melt-quenched amorphous Al25.9Si7.2Sr6.8O60.1 / ML-DFT-HSE06 (remark: a learned potential made the glass) / estimated Eg including tail states: 5.25 eV
melt-quenched amorphous Sr21.5Si16.5Ta3.3O50.5N8.2 / ML-DFT-r2SCAN (remark: a learned potential made the glass) / estimated Eg including tail states: 3.41 eV
melt-quenched amorphous GaTeS (atomic ratio Ga:Te:S = 21:65:14) / ML-DFT-HSE06 (remark: a learned potential made the glass) / estimated Eg excluding tail states: 1.36 eV
melt-quenched amorphous SiSbSeS (atomic ratio Si:Sb:Se:S = 5:11:79:5) / ML-DFT-HSE06 (remark: a learned potential made the glass) / estimated Eg excluding tail states: 1.92 eV
melt-quenched amorphous Si14.5Al12.3Ta8.5O57N7.8 / ML-DFT-HSE06 (remark: a learned potential made the glass) / estimated Eg including tail states: 4.11 eV
amorphous Si65Al20Zr15 oxide / ML-DFT-r2SCAN (remark: a learned potential made the glass) / estimated Eg including tail states: 4.25 eV
melt-quenched amorphous GaSbTeSe (atomic ratio Ga:Sb:Te:Se = 3:7:29:61) / ML-r2SCAN+D3 (remark: a learned potential made the glass) / estimated Eg excluding tail states: 1.08 eV
melt-quenched amorphous Al19Si16.4Ti1.1O63.5 / ML-DFT-r2SCAN (remark: a learned potential made the glass) / estimated Eg including tail states: 3.50 eV
amorphous Ti73Si27 oxynitride with 11% N / ML-DFT-r2SCAN (remark: a learned potential made the glass) / estimated Eg including tail states: 2.34 eV
melt-quenched amorphous Si28Y3.9Sr3.2O65 / ML-DFT-HSE06 (remark: a learned potential made the glass) / estimated Eg including tail states: 5.76 eV
amorphous Ge13Si16Te71 / ML-r2SCAN+D3 (remark: a learned potential made the glass) / estimated Eg excluding tail states: 1.07 eV
amorphous Si11Ge8S81 / ML-DFT-HSE06 (remark: a learned potential made the glass) / estimated Eg excluding tail states: 3.32 eV
melt-quenched amorphous Si18.7Al12Ti4.6O64.7 / ML-DFT-HSE06 (remark: a learned potential made the glass) / estimated Eg including tail states: 4.48 eV
amorphous Al56As44 oxide / ML-DFT-r2SCAN (remark: a learned potential made the glass) / estimated Eg including tail states: 3.63 eV
melt-quenched amorphous Al17.5La16Si5.4O61.1 / ML-DFT-r2SCAN (remark: a learned potential made the glass) / estimated Eg including tail states: 4.24 eV
melt-quenched amorphous La23.1Ga6.7Al5.1Zr4.3O60.9 / ML-DFT-HSE06 (remark: a learned potential made the glass) / estimated Eg including tail states: 4.92 eV
melt-quenched amorphous Si25Ta9.3O50.6N15.1 / ML-DFT-r2SCAN (remark: a learned potential made the glass) / estimated Eg including tail states: 2.56 eV
melt-quenched amorphous Si21.1Al11.1Y3.6O64.2 / ML-DFT-HSE06 (remark: a learned potential made the glass) / estimated Eg including tail states: 5.80 eV
melt-quenched amorphous Ga28Y12Ta3O35.9N21.1 / ML-DFT-HSE06 (remark: a learned potential made the glass) / estimated Eg including tail states: 3.46 eV
melt-quenched amorphous Si31Y7.7O36.8N24.5 / ML-DFT-HSE06 (remark: a learned potential made the glass) / estimated Eg including tail states: 4.47 eV
melt-quenched amorphous Sc17.2Al15.3Ta3.1Si2.7O61.8 / ML-DFT-HSE06 (remark: a learned potential made the glass) / estimated Eg including tail states: 5.25 eV
melt-quenched amorphous Y14.5Si8.5Ta7.1La5.3O64.5 / ML-DFT-HSE06 (remark: a learned potential made the glass) / estimated Eg including tail states: 5.25 eV
melt-quenched amorphous GeSiSe (atomic ratio Ge:Si:Se = 21:7:72) / ML-r2SCAN+D3 (remark: a learned potential made the glass) / estimated Eg excluding tail states: 1.82 eV
melt-quenched amorphous GeSiTe (atomic ratio Ge:Si:Te = 24:3:73) / ML-DFT-HSE06 (remark: a learned potential made the glass) / estimated Eg excluding tail states: 1.27 eV